Machine-learning estimates, not calculations

surrogate HSE06 run on monoclinic HfO2, F_O substitution paired with La substituting for Hf (remark: shallow levels aren't counted) finished: transition level above valence band (+2/+1) = 0.2 eV